Estimated by a model fitted to DFT

Ni<sub>3</sub>Sn<sub>4</sub>(100) deposited on Rb<sub>2</sub>Se<sub>3</sub>(110) by estimated r2SCAN+rVV10 (remark: this method failed a lab check: work of separation) -> work of separation per unit area 0.91 J/m2